Machine-learning estimates, not calculations

{"compound": "tetragonal Ti4O5(001)/hexagonal VB2(10-12) junction", "method": "surrogate r2SCAN+rVV10", "ideal work of separation (W_sep) [J m⁻²]": 3.7}
{"compound": "cubic MgPd(111)/cubic FeNi3(111) junction", "method": "surrogate r2SCAN+rVV10", "ideal work of separation (W_sep) [J m⁻²]": 3.2}